formula & symmetry & case & functional & remark & result \\
\hline
CCdSc3 & Pm-3m, #221 & - & ML-r2SCAN & - & compression modulus 96 GPa \\
Cl20In2Na11Tl3 & R3, #146 & - & ML-r2SCAN+rVV10 & - & effective hole mass 4.5 m₀ \\
Ge–Sb–Te–Se glass (13 at.% Ge, 7 at.% Sb, 9 at.% Te and 71 at.% Se) & - & - & ML-r2SCAN with HSE06's shift & a learned potential made the glass; this method failed a lab check & predicted optical band gap (Tauc) 1.36 eV \\
LaO6Sr2W & P-1, #2 & - & ML-r2SCAN+U & - & ΔE_f -3.07 eV atom⁻¹ \\
amorphous Dy0.7Ta0.3O1.8 on 4H-SiC & - & - & ML-r2SCAN with hybrid band edges & a learned potential made the glass; this method failed a lab check; 4f levels left out & conduction band offset E_c(insulator) − E_c(semiconductor) 0.24 eV \\
Ir3Ru on amorphous HfO2 & - & - & ML-r2SCAN & a learned potential made the glass; this method failed a lab check & effective work function 4.66 eV \\
Co2N2Nb5PTi3 & P4/nmm, #129 & - & ML-r2SCAN & - & intrinsic resistivity at 300 K 70 μΩ cm \\
Ag2Mn4Si3 & C2/m, #12 & - & ML-r2SCAN & - & rigidity modulus 43.1 GPa \\
Ta2C(01−12)–Tl(0001) interface & - & - & ML-r2SCAN+rVV10 & this method failed a lab check & work of interfacial separation per unit area 2.10 J/m2 \\
Cu6SnZn & P-6m2, #187 & - & ML-r2SCAN & - & ΔE_f 0.00 eV atom⁻¹ \\
Sb(0001) on ZrSiO4(100) (zircon structure) & - & - & ML-r2SCAN+rVV10 with HSE06 band edges & - & E_c − E_F at the interface 2.04 eV \\
Ta5SO4 & Amm2 & - & ML-r2SCAN & - & compression modulus 238 GPa \\
CuNi3O7ScSn & P4/nmm, #129 & - & ML-HSE06 & - & predicted VBM–CBM gap 1.38 eV \\
VSi2 on 6H-SiC(000-1) & - & - & ML-r2SCAN & - & interface energy E_int 2.57 J/m2 \\
Nb14PtV & P4/mmm, #123 & - & ML-r2SCAN & - & ω_p 5.41 eV \\
O8TiW2 & Cm, #8 & (001) face & ML-r2SCAN+U+rVV10 & - & ionization potential 8.70 eV \\
Bi2TeO5(100)/Bi2O3(010) heterointerface & - & - & ML-r2SCAN+rVV10 with HSE06 band edges & - & valence band offset E_v(film) − E_v(substrate) -0.19 eV \\
Si–Se glass (13 at.% Si and 87 at.% Se) & - & - & ML-r2SCAN+rVV10 & a learned potential made the glass & material density 3.87 g/cc \\
CrGaO6Y & P42nm, #102 & (110) face, from the bulk band edges & ML-HSE06 & - & ionization potential 7.56 eV \\
AlLaO3 & R-3c, #167 & point defect Cu_Al, under the most favorable growth conditions for the defect & ML-r2SCAN with HSE06 band edges & further charges may be stable & defect formation energy at mid-gap 0.24 eV \\
AlCs2GaSe4 & C2/c, #15 & (001) face & ML-r2SCAN & - & ionization potential 4.63 eV \\
Ti2Si & I4/mcm & neutral Ti vacancy, Ti-rich & ML-r2SCAN & - & defect formation enthalpy ΔH_f 3.76 eV \\
Li3YP2 & P-3m1 & - & ML-r2SCAN & - & predicted VBM–CBM gap 0.53 eV \\
AgBe6CeNi3 & Pbcm, #57 & (101) face & ML-r2SCAN & - & work function φ 3.71 eV \\